Rough figures, taken from calculations and perturbed at random

crystal & symmetry & system & theory & remark & result \\
\hline
m-HfO2 & - & substitutional In on the Hf site with one Nb atom in place of a host Hf atom as its nearest neighbour & approximate HSE06 & - & equilibrium binding energy at the conduction band's bottom -0.24 eV \\
hexagonal La2O3 & P-3m1 & Zr replacing a La atom beside a Si_La substitution & approximate HSE06 & the host may rearrange around Si_La–Zr_La(0); the host may rearrange around Si_La–Zr_La(-2) & 0/-2 thermodynamic level (from VBM) 4.66 eV \\
zinc-blende GaAs & - & first-neighbour pair formed by a single Be atom replacing Ga and Si substituting for As & approximate HSE06 & - & thermodynamic charge transition level (-1/-2) from the valence band 0.02 eV \\
NiSi2 & Fm-3m & Pd_Ni–V_Ni pair, fluorite-type & approximate r2SCAN & In r2SCAN the search met a form with two or more host atoms on other elements' sites, 2.0 eV under the path's top & diffusion barrier (in all three dimensions) 3.55 eV \\
β-Si3N4 & - & C_N-Mg_Si complex & approximate HSE06 & C_N–Mg_Si can rearrange into a lower defect & ε(+2/+1) − E_V -0.27 eV \\
α-quartz SiO2 & - & complex of substitutional fluorine on the oxygen sublattice and a F_i interstitial & approximate HSE06 & - & E(0/-2) − E_VBM 7.46 eV \\
m-ZrO2 & - & vacancy left by a missing Zr atom in the first coordination shell of a single O vacancy & approximate HSE06 & the host may rearrange around v_O–v_Zr(+1); the host may rearrange around v_O–v_Zr(0) & E_C − ε(+1/0) 3.85 eV \\
2H-WSe2 & - & Nb_W substitutional defect immediately neighbouring an empty W lattice site & approximate HSE06 & - & location of ε(-1/-2) above the valence band edge 1.48 eV \\